Figure 3. Structure of Cd3Mg2S4O, whose ML-estimated band gap is 3.10 electron volts.
Figure 3. Structure of RbLu2AgSe4, whose ML-estimated band gap is 2.11 electron volts.